Machine-learning estimates, not calculations

| Formula | Case | Method | Binding energy (positive if they attract) (Fermi level at mid-gap) [eV] |
|---|---|---|---|
| monoclinic HfO2 | interstitial Cu next to interstitial Cu | ML-predicted HSE06 | 0.14 |